Neural-network predictions for possibly hypothetical materials (not calculations)

When WZnO$_{4}$ [Cmcm, no. 63] is calculated with ML-HSE, the high-frequency dielectric constant ε$_{∞}$ is 3.45.

When Sn$_{2}$NaI$_{5}$ [I4/mcm, no. 140] is calculated with ML-r²SCAN+rVV10, the modulus of rigidity (G) is 9.6 GPa.